Machine-learning estimates, not calculations

estimated r2SCAN run on AlN, 0 state of diffusing C interstitials, wurtzite finished: long-range migration barrier = 1.72 eV
estimated HSE06 run on α-quartz SiO2 (P3221), C in place of one O atom next to a Si vacancy (remark: shallow levels aren't counted) finished: transition level below conduction band (+1/0) = 3.94 eV